Estimates, from a fitted model

compound | ML-estimated band gap [eV]
MnNiV4O8 1.24
CuRhS 0.69
Cd2Mg2GeS6Co0.005 3.22
Ca2CeP2S7 2.56
BaLaMg0.75Co1.25O6 1.21
Pr3Si2ClO8 5.91
CsLaSe2 3.20
CrC3.25Se0.75NO5 3.25